At the ML-r2SCAN+rVV10 level, Fd-3m PrPt2(111) on R-3m MgB9N(0001) (remark: this method failed a lab check) shows an interface separation energy of 3.40 J m⁻².